Properties predicted by machine learning for real and hypothetical materials

[ML-r2SCAN] La7Pt2Ag (space group P4/mbm, #127), (110) surface plane: work function = 2.80 eV
[ML-r²SCAN+U and HSE06] AlV(BO3)2 (space group R-3, #148): high-frequency dielectric constant = 3.46
[ML-r2SCAN] Zn4As2P (space group Fd-3m): estimated band gap = 0.00 eV
[ML-r²SCAN+rVV10] TiAl(101) bonded to Si-ended CoSi(111) (FeSi type) (remark: this method failed a lab check): work of separation = 3.76 J m⁻²
[ML-r2SCAN] HgCrO4 (space group Pnma), (111) surface: VBM depth below vacuum = 7.61 eV
[ML-r2SCAN] Sr2Mg3O5 (space group Immm, #71): enthalpy of formation = -2.87 eV atom⁻¹
[ML-r2SCAN] amorphous Cr97Ti3 oxide (remark: a learned potential made the glass): static relative permittivity = 11.3
[ML-r²SCAN, quasi-harmonic to first order] Na3Ni2RuO6 (space group C2/m, #12): mean linear thermal expansion coefficient at 300 K from r2SCAN = 12.7 ppm/K
[ML-r2SCAN] GdTa2O5N (space group Pna21, #33), (310) surface plane: VBM depth below vacuum = 5.98 eV
[ML-PBEsol] Ba3Zn2Sb4 (space group C2/m, #12): intrinsic resistivity at 300 K = 100 μΩ·cm
[ML-RPBE] La7GaBi2N2 (space group I4/mmm, #139), (001) surface plane: OH adsorption energy (RPBE) = -1.64 eV
[ML-r²SCAN+rVV10] amorphous Ge22Se43Te26S9 (remark: a learned potential made the glass): elastic modulus (E) = 15.7 GPa
[ML-r2SCAN] Y2C2Rh3 (space group Cmcm, #63), (130) surface plane: ΔE_O* (r2SCAN) = -1.94 eV
[ML-r2SCAN] MgTi2Pd3 (space group P4/mmm, #123): bulk modulus B = 130 GPa
[ML-r²SCAN+rVV10 with HSE06 band edges] monolayer BiOBr on Pd(111) (remark: this method failed a lab check): n-type barrier height = -0.18 eV
[ML-HSE06] Na2SbF5 (space group Cmcm, #63) (remark: without LO-TO splitting): ω_max(Γ) = 556 cm^-1
[ML-r²SCAN with HSE06 band edges] Hf3Rh5/AlN(10-10) stack (remark: this method failed a lab check): n-type barrier height = 2.76 eV
[ML-r2SCAN] ZrTi2PdO (space group P21/m, #11), (10-1) surface plane: γ_surf = 1.81 J m⁻²
[ML-r²SCAN+rVV10] AcBrClF (space group R3m, #160): hole effective mass = 2.39 m_e
[ML-r²SCAN+rVV10 with HSE06 band edges] rhombohedral KNdS2(10-14)/rhombohedral AgScO2(0001) interface (remark: 4f levels left out): barrier height for holes going from KNdS2 to AgScO2 = -0.47 eV
[ML-r2SCAN] Cu with In in solid solution (450 K): Gibbs free energy of grain boundary segregation = -0.57 eV
[ML-HSE06 with spin-orbit coupling where it matters, over all directions] Sr5Ca5Ru8O30 (space group R-3, #148): electron effective mass = 4.6 m_e
[ML-r²SCAN+rVV10 with HSE06 band edges] Pt3Sn(111) bonded to MgF2(110) (rutile type): n-type barrier height = 3.29 eV
[ML-r2SCAN] ScPd12Sn3 (space group P4/mmm, #123): Drude plasma energy ħΩ_p = 2.70 eV